Y3NiC4 in Immm, Ni and Y on each other's sites, charge: 0; ML-DFT-r2SCAN; formation energy of a close antisite pair: 5.3 eV
ZrNiRhIn in F-43m; ML-DFT-r2SCAN; modulus of rigidity: 52 GPa
orthorhombic Nb4GaCa2 in Cmcm; ML-DFT-r2SCAN; ωp: 2.9 eV
solid solution of oxygen in copper at a temperature of 650 K; ML-DFT-r2SCAN; Gibbs free energy of grain boundary segregation: -0.8 eV
Mg in Im-3m, dilute La solute; ML-DFT-r2SCAN; heat of solution ΔH_sol from the pure element: 0.5 eV
orthorhombic BaCu2(PO4)2·H2O in P2_12_12_1; ML-DFT-r2SCAN; effective mass of holes: 13 m_0
cubic Ca (100)/cubic CaTe (100) interface; ML-r2SCAN+rVV10 (remark: this method failed a lab check); ideal work of separation: 0.6 J/m^2
triclinic Tl4CoTeSe8 in P1, Te antisite on the Tl site, defect formation energy minimized over growth conditions; ML-r2SCAN with HSE06 band edges (remark: further charges may be stable); formation energy (EF = Eg/2): 0.5 eV
monoclinic Mn3In3Si3Se8S4 in C2; ML-DFT-r2SCAN (remark: without LO-TO splitting); highest-frequency Γ mode without LO–TO splitting: 533 cm⁻¹
cubic TiPtSn (110)/AlGaSb2 (112) (P-4m2) [zincblende (110)]; ML-r2SCAN+rVV10 with HSE06 band edges; band offset VBM(TiPtSn) − VBM(AlGaSb2): 0.2 eV
cubic Y3ZrN4(110) surface in Pm-3m; an ML model of the study of adsorption in HSE06+D4 (starting from r2SCAN's structures); adsorption energy ΔE_O calculated with HSE06+D4: -1.0 eV
C12H24S4 in P21; ML-r2SCAN+rVV10; modulus of rigidity: 4.9 GPa
In0.875Ga0.125As/CdSe on AlAs0.25Sb0.75(001); ML-HSE06 + spin-orbit coupling (remark: this method failed a lab check); band offset VBM(In0.875Ga0.125As) − VBM(CdSe): 0.8 eV
Mo (110)/diamond-type C (110) stack; ML-r2SCAN+rVV10 with HSE06 band edges; φBn: 4.1 eV
triclinic CsHSeO3 in P-1; ML-DFT-r2SCAN; electron band mass: 1.7 m_0
aluminum boron oxynitride glass (B/(Al+B) = 0.34, N/(N+O) = 0.32); ML-DFT-r2SCAN (remark: a learned potential made the glass); static dielectric constant: 8
Cr3Ag–a-Al2O3 interface, interfacial oxygen 4.5 nm⁻²; ML-DFT-r2SCAN (remark: a learned potential made the glass; this method failed a lab check); metal gate effective work function: 4.7 eV
monoclinic SrCa2ZnO4 in P2_1; ML-DFT-r2SCAN; static dielectric constant κ: 13
silicon magnesium oxynitride glass (Mg/(Si+Mg) = 0.05, N/(N+O) = 0.22); ML-DFT-r2SCAN (remark: a learned potential made the glass); ΔEf: -2.4 eV atom⁻¹
MgBAlO4 in Imma, (130) surface; ML-DFT-r2SCAN; VBM depth below vacuum: 5.9 eV
tetragonal LiBeGaAs2 in P-4m2; ML-r2SCANh; static dielectric constant κ: 14
largely disordered TaY–a-Al2O3 interface; ML-DFT-r2SCAN (remark: a learned potential made the glass; this method failed a lab check); metal gate effective work function: 3.3 eV
PtTa–a-Al2O3 interface; ML-DFT-r2SCAN (remark: a learned potential made the glass; this method failed a lab check); metal gate effective work function: 4.3 eV
Hf4VB6 in Amm2; ML-DFT-r2SCAN; B0: 223 GPa
cubic LiF (100)/rhombohedral InF3 (11-20) interface, fit 3; ML-r2SCAN+rVV10 (remark: this method failed a lab check); ideal work of separation: 0.5 J/m^2
non-crystalline Co0.73Cr0.17Si0.1; ML-DFT-r2SCAN (remark: a learned potential made the glass); volumetric mass density: 8.0 g/cm^3
monoclinic MnMgGe2N4 in Pc, neutral N vacancy, N-rich limit; ML-DFT-r2SCAN; energy of formation: 2.7 eV
TaCr2B4 in Immm; ML-DFT-r2SCAN; modulus of rigidity: 218 GPa
orthorhombic BaB4O7(111) surface in Pmn2_1; ML-DFT-r2SCAN; γ_surf: 1.0 J/m^2
hexagonal Na2Ta5SnGeC12 in P-6m2; ML-DFT-r2SCAN; estimated energy gap: 0.0 eV
monoclinic Ta4BSe5 in C2/m; ML-DFT-r2SCAN; modulus of rigidity: 55 GPa
tetragonal In (101)/cubic LuRh2 (110) interface; ML-r2SCAN+rVV10 (remark: this method failed a lab check); ideal work of separation: 3.0 J/m^2